Estimates, from a fitted model

Columns: ML-estimated elastic stiffness constant C11 [GPa]; ML-estimated melting temperature T_m [kelvin]; ML-estimated ΔH_f [eV/atom]
intermetallic Tl₂Ni₀.₀₅Pd₀.₉₅ = 90 726 -0.18
MgO₀.₉Se₀.₁ = 250 2469 -2.94
BaF₅ (barium fluoride) = 36 522 -2.08
MnSi₂ (manganese silicide) = 330 1498 -0.28
intermetallic Ce₀.₉Y₀.₁ = 28 837 -0.09
intermetallic NbIn₂ = 170 1428 -0.11
Nd2CrTi4Ge2 = 160 1621 -0.55
intermetallic CaNb = 77 1345 0.13
Zn0.74Fe0.18Mg0.08Ga0.3Al1.69O4 = 290 1958 -2.92
intermetallic Cu₀.₀₉Ag₀.₉₁ = 140 1181 0.02
LaSb₁₂Rh₄ = 170 1358 -0.47
VZn₃CrO₇ (vanadium zinc chromium oxide) = 180 1535 -2.10
Ni₀.₀₅Sc₀.₉₅C₀.₉₄ (nickel scandium carbide) = 300 2381 -0.70
CrCoSiOs = 350 1841 -0.28
Ti0.98Zr0.02C0.91 = 506 3249 -0.97
InO (indium oxide) [P-6m2, no. 187] = 120 1566 -1.58